Machine-learning estimates for real and hypothetical materials:

Within ML-r2SCAN+rVV10, Ru(0001) on CoSi2(111) (fluorite structure) (remark: this method failed a lab check) is found to have a work of separation of 4.5 J/m².
ScHfNiRu [#216] was studied in ML-r²SCAN, where its bulk modulus equals 160 GPa.
Within ML-r²SCAN, amorphous HfO₂ with a Pt₃Os overlayer (remark: a learned potential made the glass; this method failed a lab check) is found to have an effective work function of 4.9 eV.
Sr₃ThSe₇ [#44] was studied in ML-HSE06, where its estimated band gap equals 1.7 eV.
Within ML-r2SCAN with HSE06 band edges, the interface between Au₅Sn and 6H-SiC (0001̄) (remark: this method failed a lab check) is found to have an electron barrier of 1.0 eV.
the Al(La) alloy at 550 K was studied in ML-r²SCAN, where its free energy of segregation to grain boundaries equals -1.8 eV.
Tl₂YO₂ [#164] was studied in ML-r²SCAN, where its shear modulus equals 18 GPa.
Within ML-r2SCAN+rVV10, amorphous Al89Ni11 oxide (remark: a learned potential made the glass) is found to have a formation energy of -3.1 eV/atom.
The (010) surface plane of ScRh₁₆Ga₇ [#8] was studied in ML-r²SCAN, where its surface energy equals 2.0 J/m².
The (100) surface plane of La₂Zn₃Al₅ [#38] was studied in ML-r²SCAN, where its surface energy equals 1.1 J/m².
Within ML-r²SCAN, AuGa2 on GaN(10-10) is found to have an interface energy of 1.2 J/m².
The (001) surface plane of ordered Ag₂Te₀.₅Se₀.₅ [#38] was studied in ML-r²SCAN, where its work function equals 5.0 eV.
Within ML-r2SCAN+rVV10, amorphous Co67Ni33 oxide (remark: a learned potential made the glass) is found to have a formation energy of -1.5 eV/atom.
Within ML-HSE06 + spin-orbit coupling, the junction between InAsP (P fraction 0.0625) and In₀.₈₁₂₅Al₀.₁₈₇₅As₀.₇₅P₀.₂₅ on In₀.₆₂₅Al₀.₃₇₅As(001) (remark: this method failed a lab check) is found to have a hole barrier from the first layer into the second of 0.3 eV.
The (11-1) surface of Pd7Bi3 [C2/m] was studied in ML-r²SCAN, where its work function equals 4.3 eV.
tetragonal CdAs₂ (100) on top of α-Li₂O (111) was studied in ML-r2SCAN+rVV10 with HSE06 band edges, where its valence offset (film less substrate) equals 1.8 eV.
Within ML-r2SCAN with HSE06 band edges, the O self-interstitial (Oᵢ) in CaSO₄ [#63] (remark: further charges may be stable) is found to have a transition level above valence band (+1/0) of 1.4 eV.
Within an ML model of the study of adsorption in HSE06 (starting from r2SCAN+rVV10's structures), the (101̄0) surface plane of Hf₁₄ZrMoIr₈N₈ [#147] is found to have an adsorption energy of CO by HSE06 of -2.3 eV.
Within ML-r2SCAN+rVV10 with HSE06 band edges, tetragonal SrS₂ (112) on top of monoclinic Ga₂O₃ (100) is found to have a valence offset (film less substrate) of 3.4 eV.
The (0001) surface plane of Ba₂MgC₆O₆N₆ [#148] (from the bulk band edges) was studied in ML-HSE06, where its ionization potential equals 6.3 eV.
Rb₂CdSiS₄ [#7] was studied in ML-r²SCAN, where its electronic permittivity by r2SCAN equals 3.8.
Within ML-r²SCAN, Na3Bi on amorphous HfSiO4 (remark: a learned potential made the glass) is found to have a unrelaxed work of separation of 1.5 J/m².
Within ML-HSE06 + spin-orbit coupling, the junction between InGaP (In fraction 0.25) and InGaAs (In fraction 0.4375) on InP(110) (remark: this method failed a lab check) is found to have a hole barrier from the first layer into the second of -0.2 eV.
Within ML-DD-r2SCANH with spin-orbit coupling, CsHfSi₃NO₇ [#15] is found to have an estimated band gap of 8.1 eV.
Within ML-r2SCAN+rVV10, a cubic HoTl (111)/tetragonal MgF₂ (101) stack, fit 2 (remark: this method failed a lab check) is found to have a work of separation of 0.9 J/m².
Fm-3m Li2S(110) on P42/mmc PtS(101) was studied in ML-r2SCAN+rVV10 with HSE06 band edges, where its valence offset (film less substrate) equals -1.4 eV.
The (110) surface of Ag2HfO3 [Cmc21] was studied in ML-r²SCAN, where its ionization potential equals 5.9 eV.
Within ML-r2SCAN with HSE06 band edges, C on O's site in SrCaO2 [R-3m] (in the growth that favours it most) (remark: further charges may be stable) is found to have a formation energy with Fermi level in mid gap of 3.4 eV.
the junction between HgZnSe (Hg fraction 0.5) and InAsP (P fraction 0.5) on GaAs(001) was studied in ML-HSE06 + spin-orbit coupling (remark: this method failed a lab check), where its hole barrier from the first layer into the second equals -0.3 eV.
Cmme Pb2OClF(001) on R-3m LiCoO2(10-14) was studied in ML-r2SCAN+rVV10 with HSE06 band edges, where its valence offset (film less substrate) equals -0.7 eV.
a-Ge₂₂Sb₂₂Se₅₆ was studied in ML-HSE06 (remark: a learned potential made the glass), where its estimated gap without tail states equals 1.9 eV.
Within ML-r2SCAN+rVV10 with HSE06 band edges, Au(111) on GeO2(101) (rutile structure) is found to have an electron barrier of 0.6 eV.